## BaGd<sub>2</sub>Y<sub>2</sub>O<sub>7</sub> in P4<sub>2</sub>/mnm, no. 136, calculated at 300 K
ML-DFT (r2SCAN) results
lattice thermal conductivity of a polycrystal with 100 nm grains: 1.9 W/m·K

## HgSb<sub>2</sub>O<sub>6</sub> in Fmmm, no. 69, calculated at 300 K
ML-DFT (r2SCAN) results
lattice thermal conductivity of a polycrystal with 100 nm grains: 5 W/m·K

## CaHfAs<sub>2</sub>O<sub>8</sub> in I-4m2, no. 119, calculated at 300 K
ML-DFT (r2SCAN) results
lattice thermal conductivity of a polycrystal with 100 nm grains: 6 W/m·K

## YFeTe<sub>2</sub>N<sub>8</sub> in P-1, no. 2, calculated at 300 K
ML-r2SCAN+U results
lattice thermal conductivity of a polycrystal with 100 nm grains: 1.8 W/m·K

## CaWF<sub>5</sub> in C2/c, no. 15, calculated at 300 K
ML-r2SCAN+U results
lattice thermal conductivity of a polycrystal with 100 nm grains: 1.8 W/m·K

## Ba<sub>2</sub>HfOS<sub>3</sub> in I4/mmm, no. 139, calculated at 300 K
ML-DFT (r2SCAN) results
lattice thermal conductivity of a polycrystal with 100 nm grains: 2.6 W/m·K

## KIO<sub>4</sub> in P3m1, no. 156, calculated at 300 K
ML-DFT (r2SCAN) results
lattice thermal conductivity of a polycrystal with 100 nm grains: 0.9 W/m·K

## ZnMnTeSe in R3m, no. 160, calculated at 300 K
ML-r2SCAN+rVV10 results
lattice thermal conductivity of a polycrystal with 100 nm grains: 5 W/m·K

## CaGa<sub>10</sub>O<sub>16</sub> in R3m, no. 160, calculated at 300 K
ML-r2SCAN+rVV10 results
lattice thermal conductivity of a polycrystal with 100 nm grains: 3.0 W/m·K

## BaCa<sub>5</sub>Si<sub>3</sub> in Cmcm, no. 63, calculated at 300 K
ML-DFT (r2SCAN) results
lattice thermal conductivity of a polycrystal with 100 nm grains: 1.1 W/m·K

## orthorhombic NdCrO<sub>3</sub>, calculated at 300 K
ML-r2SCAN+U results
lattice thermal conductivity of a polycrystal with 100 nm grains: 5 W/m·K

## SrY2Ge2O8 in C2/c, at 300 K
ML-DFT (r2SCAN) results
lattice thermal conductivity of a polycrystal with 100 nm grains: 1.4 W/m·K

## TiF<sub>4</sub> in P4<sub>2</sub>/m, no. 84, calculated at 300 K
ML-DFT (r2SCAN) results
lattice thermal conductivity of a polycrystal with 100 nm grains: 2.0 W/m·K

## HfAl<sub>8</sub>C<sub>7</sub> in R-3m, no. 166, calculated at 300 K
ML-DFT (r2SCAN) results
lattice thermal conductivity of a polycrystal with 100 nm grains: 10 W/m·K

## Hf2ThBr3N3 in I41/amd, at 300 K
ML-r2SCAN+rVV10 results
lattice thermal conductivity of a polycrystal with 100 nm grains: 5 W/m·K

## ordered Mg<sub>0.25</sub>Hg<sub>0.75</sub>O in C2, no. 5, calculated at 300 K
ML-DFT (r2SCAN) results
lattice thermal conductivity of a polycrystal with 100 nm grains: 2.5 W/m·K

## Pb<sub>6</sub>NiRu<sub>2</sub>O<sub>12</sub> in C2/m, no. 12, calculated at 300 K
ML-r2SCAN+U results
lattice thermal conductivity of a polycrystal with 100 nm grains: 1.2 W/m·K

## Tb<sub>2</sub>Mn(SeO<sub>4</sub>)<sub>2</sub>(TeO<sub>3</sub>)<sub>2</sub> in P-1, no. 2, calculated at 300 K
ML-r2SCAN+U results
lattice thermal conductivity of a polycrystal with 100 nm grains: 1.4 W/m·K

## Sr<sub>3</sub>Mg<sub>9</sub>Sb<sub>8</sub>W<sub>4</sub>O<sub>36</sub> in P-1, no. 2, calculated at 300 K
ML-r2SCAN+U results
lattice thermal conductivity of a polycrystal with 100 nm grains: 1.7 W/m·K

## BaGa<sub>2</sub>O<sub>4</sub> in Pnma, no. 62, calculated at 300 K
ML-DFT (r2SCAN) results
lattice thermal conductivity of a polycrystal with 100 nm grains: 3.3 W/m·K

## EuCrO<sub>4</sub>F in P2<sub>1</sub>/c, no. 14, calculated at 300 K
ML-DFT (r2SCAN) results
lattice thermal conductivity of a polycrystal with 100 nm grains: 1.6 W/m·K

## LiSrP in P63/mmc, at 300 K
ML-r2SCAN+rVV10 results
lattice thermal conductivity of a polycrystal with 100 nm grains: 2.8 W/m·K

## SrBi<sub>2</sub>Sc<sub>2</sub>O<sub>7</sub> in P4<sub>2</sub>/mnm, no. 136, calculated at 300 K
ML-DFT (r2SCAN) results
lattice thermal conductivity of a polycrystal with 100 nm grains: 1.9 W/m·K

## ordered KSe<sub>0.5</sub>S<sub>1.5</sub> in P2<sub>1</sub>/c, no. 14, calculated at 300 K
ML-r2SCAN+rVV10 results
lattice thermal conductivity of a polycrystal with 100 nm grains: 0.6 W/m·K